{"compound": "β-AlIn0.25Ga0.75O3/β-Al0.5In0.5GaO3 on β-AlIn0.25Ga0.75O3(−201)", "method": "an ML model of a dielectric-dependent hybrid with spin–orbit coupling", "remark": "this method failed a lab check", "valence-band edge of β-AlIn0.25Ga0.75O3 above that of β-Al0.5In0.5GaO3 [eV]": -0.49}
{"compound": "LaAlxSc1−xO3 (x = 0.5)/PbTiO3, coherently strained to (001)-oriented LaYO3", "method": "an ML model of a dielectric-dependent hybrid with spin–orbit coupling", "remark": "this method failed a lab check", "valence-band edge of LaAl0.5Sc0.5O3 above that of PbTiO3 [eV]": -0.94}
{"compound": "La0.5Bi0.5Al0.75In0.25O3/K0.5Ag0.5TaO3 on La0.5Y0.5ScO3(001)", "method": "an ML model of a dielectric-dependent hybrid with spin–orbit coupling", "remark": "this method failed a lab check", "valence-band edge of La0.5Bi0.5Al0.75In0.25O3 above that of K0.5Ag0.5TaO3 [eV]": 0.10}
{"compound": "β-Al1.5In0.5O3/β-Al0.75In0.25GaO3 on β-Al0.5Ga1.5O3(001)", "method": "an ML model of a dielectric-dependent hybrid with spin–orbit coupling", "remark": "this method failed a lab check", "valence-band edge of β-Al1.5In0.5O3 above that of β-Al0.75In0.25GaO3 [eV]": -0.20}
{"compound": "Ba0.5Sr0.5TiO3/LaScO3 on LSAT(001)", "method": "an ML model of a dielectric-dependent hybrid with spin–orbit coupling", "remark": "this method failed a lab check", "valence-band edge of Ba0.5Sr0.5TiO3 above that of LaScO3 [eV]": 0.18}
{"compound": "SrxCa1−xTiO3 (x = 0.5)/CaZrO3, coherently strained to (001)-oriented KTa0.75Sb0.25O3", "method": "an ML model of a dielectric-dependent hybrid with spin–orbit coupling", "remark": "this method failed a lab check", "valence-band edge of Sr0.5Ca0.5TiO3 above that of CaZrO3 [eV]": 0.73}
{"compound": "BiInxLu1−xO3 (x = 0.75)/LaAlxSc1−xO3 (x = 0.75), coherently strained to (001)-oriented SrHfO3", "method": "an ML model of a dielectric-dependent hybrid with spin–orbit coupling", "remark": "this method failed a lab check", "valence-band edge of BiIn0.75Lu0.25O3 above that of LaAl0.75Sc0.25O3 [eV]": 0.71}
{"compound": "β-Al0.5In0.25Ga1.25O3/β-AlInxGa1−xO3 (x = 0.25), coherently strained to (−201)-oriented β-Al0.5Ga1.5O3", "method": "an ML model of a dielectric-dependent hybrid with spin–orbit coupling", "remark": "this method failed a lab check", "valence-band edge of β-Al0.5In0.25Ga1.25O3 above that of β-AlIn0.25Ga0.75O3 [eV]": 0.21}
{"compound": "BaxSr1−xTiO3 (x = 0.5)/Ba0.5Sr0.5Zr0.75Sn0.25O3, coherently strained to (001)-oriented La0.5Y0.5ScO3", "method": "an ML model of a dielectric-dependent hybrid with spin–orbit coupling", "remark": "this method failed a lab check", "valence-band edge of Ba0.5Sr0.5TiO3 above that of Ba0.5Sr0.5Zr0.75Sn0.25O3 [eV]": 0.93}
{"compound": "β-AlxIn1−xGaO3 (x = 0.5)/β-(AlxGa1−x)2O3 (x = 0.625), coherently strained to (−201)-oriented β-Al0.75In0.25GaO3", "method": "an ML model of a dielectric-dependent hybrid with spin–orbit coupling", "remark": "this method failed a lab check", "valence-band edge of β-Al0.5In0.5GaO3 above that of β-Al1.25Ga0.75O3 [eV]": 0.69}
{"compound": "SrGeO3/NaNbO3 on La0.5Y0.5AlO3(001)", "method": "an ML model of a dielectric-dependent hybrid with spin–orbit coupling", "remark": "this method failed a lab check", "valence-band edge of SrGeO3 above that of NaNbO3 [eV]": 0.24}
{"compound": "PbTiO3/PbHfO3, coherently strained to (001)-oriented Ba0.5Ca0.5HfO3", "method": "an ML model of a dielectric-dependent hybrid with spin–orbit coupling", "remark": "this method failed a lab check", "valence-band edge of PbTiO3 above that of PbHfO3 [eV]": 0.25}
{"compound": "LaGaO3/NaNbO3, coherently strained to (001)-oriented K0.5Ag0.5SbO3", "method": "an ML model of a dielectric-dependent hybrid with spin–orbit coupling", "remark": "this method failed a lab check", "valence-band edge of LaGaO3 above that of NaNbO3 [eV]": -0.06}
{"compound": "β-AlGaO3/β-Al0.75Ga1.25O3 on β-Al0.5Ga1.5O3(−201)", "method": "an ML model of a dielectric-dependent hybrid with spin–orbit coupling", "remark": "this method failed a lab check", "valence-band edge of β-AlGaO3 above that of β-Al0.75Ga1.25O3 [eV]": -0.07}
{"compound": "β-Al0.25Ga1.75O3/β-Al0.25In0.5Ga1.25O3 on β-Ga2O3(−201)", "method": "an ML model of a dielectric-dependent hybrid with spin–orbit coupling", "remark": "this method failed a lab check", "valence-band edge of β-Al0.25Ga1.75O3 above that of β-Al0.25In0.5Ga1.25O3 [eV]": -0.39}
{"compound": "SrSnxTi1−xO3 (x = 0.25)/KTaxSb1−xO3 (x = 0.25), coherently strained to (001)-oriented LaSc0.5In0.5O3", "method": "an ML model of a dielectric-dependent hybrid with spin–orbit coupling", "remark": "this method failed a lab check", "valence-band edge of SrSn0.25Ti0.75O3 above that of KTa0.25Sb0.75O3 [eV]": 0.41}